Calculated results with some random noise added

* monoclinic HfO2, Ti replacing a Hf atom: approximate HSE06 depth of the +1/0 level below the CBM 5.35 eV
* wurtzite GaN, nearest-neighbour configuration of the V_Ga defect and Sc at a site normally held by Ga: approximate HSE06 (remark: Sc_Ga–v_Ga can rearrange into a lower defect) depth of the -1/-2 level below the CBM 1.35 eV
* bixbyite In2O3, F interstitial beside a N_O substitution: approximate HSE06 (remark: N_O–F_i(+4) can rearrange into a lower defect; N_O–F_i(+4) may not be converged; N_O–F_i(+3) can rearrange into a lower defect; N_O–F_i(+3) is lower with its parts further apart; N_O–F_i can rearrange into a lower defect) E_C − ε(+4/+3) 1.41 eV
* cubic BN, O substituting for N as a nearest neighbour of C substituting for B: approximate HSE06 energy of the 0/-1 transition below the conduction band bottom 0 eV